A fitted model's guesses for possibly hypothetical materials.

an ML model of the study of a defect (r2SCAN, against HSE06's band edges) run on Hf₂NbO₂N₃ (Cmcm), Hf-site Zr (remark: further charges may be stable) finished: defect's formation energy in mid-gap, under the growth that favours it = 0.47 eV
ML-r2SCAN+rVV10 with HSE06 band edges run on Sr3In2P4 (C2/c), interstitial P, in the growth that favours it most (remark: further charges may be stable) finished: formation energy with Fermi level in mid gap = 1.10 eV
ML-r2SCAN with HSE06 band edges run on Mg₂CdZnS₄ (I4̄2m), S-site Cl, optimal growth conditions for forming the defect (remark: further charges may be stable) finished: formation energy with Fermi level in mid gap = 0.19 eV
ML-r2SCAN with HSE06 band edges run on Y₃ONS₂ (C2/m), N-site Si, optimal growth conditions for forming the defect (remark: further charges may be stable) finished: formation energy with Fermi level in mid gap = 3.60 eV
ML-r2SCAN with HSE06 band edges run on beryllium sulphide (F4̄3m), interstitial H, optimal growth conditions for forming the defect (remark: further charges may be stable) finished: formation energy with Fermi level in mid gap = 2.68 eV
an ML model of the study of a defect (r2SCAN, against HSE06's band edges) run on InV7O19 (P-6c2), interstitial Co (remark: further charges may be stable) finished: defect's formation energy in mid-gap, under the growth that favours it = -0.70 eV
ML-r2SCAN with HSE06 band edges run on Hg₂As₂O₇ (C2/c), As-site vacancy, optimal growth conditions for forming the defect (remark: further charges may be stable) finished: formation energy with Fermi level in mid gap = 5.72 eV
an ML model of the study of a defect (r2SCAN, against HSE06's band edges) run on MgP₂ (P4₃2₁2), interstitial Ag (remark: further charges may be stable) finished: defect's formation energy in mid-gap, under the growth that favours it = 1.17 eV
ML-r2SCAN with HSE06 band edges run on Mg₂HfO₄ (C2/m), O-site F, optimal growth conditions for forming the defect (remark: further charges may be stable) finished: formation energy with Fermi level in mid gap = -1.29 eV
an ML model of the study of a defect (r2SCAN+rVV10, against HSE06's band edges, with one trapped carrier's self-interaction removed) run on La₃Bi₅O₈I₈ (Cmm2), Bi-site Sn (remark: further charges may be stable) finished: defect's formation energy in mid-gap, under the growth that favours it = 1.20 eV
ML-r2SCAN with HSE06 band edges run on Ca₃ZrSi₂O₉ (P2₁/c), Zr-site Mn, optimal growth conditions for forming the defect (remark: further charges may be stable) finished: formation energy with Fermi level in mid gap = 0.50 eV
ML-r2SCAN with HSE06 band edges run on Ag₂P₃ (C2/m), P-site O, optimal growth conditions for forming the defect (remark: further charges may be stable) finished: formation energy with Fermi level in mid gap = 1.97 eV
ML-r2SCAN with HSE06 band edges run on MgCd₄Ga₂Se₇ (Pc), Cd-site Pm, optimal growth conditions for forming the defect (remark: further charges may be stable) finished: formation energy with Fermi level in mid gap = 0.99 eV
ML-r2SCAN+rVV10 with HSE06 band edges run on BaMg₂P₂ (P3̄m1), Ba-site Pd, optimal growth conditions for forming the defect (remark: further charges may be stable) finished: formation energy with Fermi level in mid gap = 2.29 eV
ML-r2SCAN with HSE06 band edges run on CuMg₂GaS₄ (I4̄2m), S-site P, optimal growth conditions for forming the defect (remark: further charges may be stable) finished: formation energy with Fermi level in mid gap = 1.41 eV
an ML model of the study of a defect (r2SCAN, against HSE06's band edges) run on Hg₂SeS₄ (C2), S-site Sb (remark: further charges may be stable) finished: defect's formation energy in mid-gap, under the growth that favours it = 1.47 eV